Machine-learning estimates, not calculations

{"formula": "polar orthorhombic HfO2", "case": "extra Cu atom between lattice sites and B substituting for Hf on neighbouring sites", "xc": "surrogate HSE06", "binding energy for B_Hf(-1) + Cu_i(+1) → B_Hf–Cu_i(0) [eV]": 1.59}